Task: estimate the ML-hybrid DFT (HSE06) result for glassy LaSiTiOxNy (La:Si:Ti = 50:41:9, O:N = 75:25) (remark: a learned potential made the glass).
Answer: estimated band gap E_g including band-tail states 3.88 eV

Task: estimate the ML-hybrid DFT (HSE06) result for amorphous Si66Sr24Mg10 oxide (remark: a learned potential made the glass).
Answer: estimated band gap E_g including band-tail states 5.44 eV

Task: estimate the ML-hybrid DFT (HSE06) result for amorphous As21Se63S16 (remark: a learned potential made the glass).
Answer: estimated bandgap without tail states 2.26 eV

Q: What does ML-hybrid DFT (HSE06) give for glassy Ga0.25Ge0.18S0.57 (remark: a learned potential made the glass)?
A: The estimated bandgap without tail states is 2.75 eV.

Q: What does ML-hybrid DFT (HSE06) give for glassy La0.52Si0.48O1.74 (remark: a learned potential made the glass)?
A: The estimated band gap E_g including band-tail states is 5.68 eV.

Task: estimate the ML-DFT (r2SCAN) result for amorphous La2O3/Ta2O5-doped SiO2 (17.8 mol% La2O3 and 4.9 mol% Ta2O5) (remark: a learned potential made the glass).
Answer: estimated band gap E_g including band-tail states 4.37 eV

Q: What does ML-r2SCAN+D3 give for glassy Ge0.48As0.52 (remark: a learned potential made the glass)?
A: The estimated bandgap without tail states is 1.30 eV.

Task: estimate the ML-r2SCAN+D3 result for glassy Sb0.45Se0.55 (remark: a learned potential made the glass).
Answer: estimated bandgap without tail states 1.34 eV

Task: estimate the ML-DFT (r2SCAN) result for glassy Si0.68Al0.19Ti0.13O1.905 (remark: a learned potential made the glass).
Answer: estimated band gap E_g including band-tail states 3.25 eV

Task: estimate the ML-hybrid DFT (HSE06) result for glassy Mg0.43Al0.36Ta0.21O1.495 (remark: a learned potential made the glass).
Answer: estimated band gap E_g including band-tail states 5.09 eV

Task: estimate the ML-hybrid DFT (HSE06) result for glassy SiAlTiOxNy (Si:Al:Ti = 60:36:4, O:N = 62:38) (remark: a learned potential made the glass).
Answer: estimated band gap E_g including band-tail states 3.49 eV

Task: estimate the ML-DFT (r2SCAN) result for amorphous Ti47Si39Al14 oxide (remark: a learned potential made the glass).
Answer: estimated band gap E_g including band-tail states 3.02 eV

Q: What does ML-hybrid DFT (HSE06) give for amorphous Sb10Ge5Te85 (remark: a learned potential made the glass)?
A: The estimated bandgap without tail states is 1.10 eV.

Q: What does ML-hybrid DFT (HSE06) give for glassy Si0.44Al0.33La0.18Sr0.05O1.695 (remark: a learned potential made the glass)?
A: The estimated band gap E_g including band-tail states is 5.62 eV.

Q: What does ML-DFT (r2SCAN) give for amorphous Si47La38Al15 oxynitride with 37% N (remark: a learned potential made the glass)?
A: The estimated band gap E_g including band-tail states is 3.11 eV.

Q: What does ML-hybrid DFT (HSE06) give for glassy AlSiYOxNy (Al:Si:Y = 38:37:25, O:N = 77:23) (remark: a learned potential made the glass)?
A: The estimated band gap E_g including band-tail states is 4.49 eV.

Task: estimate the ML-DFT (r2SCAN) result for amorphous La56Al25Se19 oxide (remark: a learned potential made the glass).
Answer: estimated band gap E_g including band-tail states 3.73 eV

Task: estimate the ML-hybrid DFT (HSE06) result for glassy Al0.69Mg0.24Ta0.07O1.45 (remark: a learned potential made the glass).
Answer: estimated band gap E_g including band-tail states 5.12 eV

Task: estimate the ML-r2SCAN+D3 result for glassy Ge0.09Si0.22Sb0.13Se0.56 (remark: a learned potential made the glass).
Answer: estimated bandgap without tail states 1.77 eV

Q: What does ML-DFT (r2SCAN) give for amorphous Si67Sr18Al15 oxide (remark: a learned potential made the glass)?
A: The estimated band gap E_g including band-tail states is 4.46 eV.

Q: What does ML-DFT (r2SCAN) give for glassy SiYOxNy (Si:Y = 91:9, O:N = 82:18) (remark: a learned potential made the glass)?
A: The estimated band gap E_g including band-tail states is 3.81 eV.

Task: estimate the ML-DFT (r2SCAN) result for glassy Si0.8Al0.2O1.9 (remark: a learned potential made the glass).
Answer: estimated band gap E_g including band-tail states 4.99 eV

Task: estimate the ML-r2SCAN+D3 result for glassy Si0.66S0.34 (remark: a learned potential made the glass).
Answer: estimated bandgap without tail states 1.81 eV

Task: estimate the ML-hybrid DFT (HSE06) result for glassy SiLaOxNy (Si:La = 78:22, O:N = 63:37) (remark: a learned potential made the glass).
Answer: estimated band gap E_g including band-tail states 4.39 eV

Task: estimate the ML-hybrid DFT (HSE06) result for amorphous As60Sr26Y14 oxynitride with 5% N (remark: a learned potential made the glass).
Answer: estimated band gap E_g including band-tail states 4.38 eV

Task: estimate the ML-DFT (r2SCAN) result for glassy SiAlYTiOxNy (Si:Al:Y:Ti = 59:17:15:9, O:N = 64:36) (remark: a learned potential made the glass).
Answer: estimated band gap E_g including band-tail states 2.36 eV

Task: estimate the ML-r2SCAN+D3 result for glassy As0.17Te0.54S0.29 (remark: a learned potential made the glass).
Answer: estimated bandgap without tail states 1.10 eV

Q: What does ML-hybrid DFT (HSE06) give for amorphous As62Al26Mg12 oxynitride with 31% N (remark: a learned potential made the glass)?
A: The estimated band gap E_g including band-tail states is 3.57 eV.

Q: What does ML-DFT (r2SCAN) give for glassy Si0.63Al0.29Sr0.08O1.775 (remark: a learned potential made the glass)?
A: The estimated band gap E_g including band-tail states is 4.59 eV.

Task: estimate the ML-hybrid DFT (HSE06) result for amorphous Ga oxynitride with 37% N (remark: a learned potential made the glass).
Answer: estimated band gap E_g including band-tail states 3.07 eV

Q: What does ML-DFT (r2SCAN) give for glassy Y0.42Si0.31Ta0.27O1.925 (remark: a learned potential made the glass)?
A: The estimated band gap E_g including band-tail states is 4.10 eV.

Q: What does ML-hybrid DFT (HSE06) give for amorphous Mg47Si40La13 oxide (remark: a learned potential made the glass)?
A: The estimated band gap E_g including band-tail states is 5.47 eV.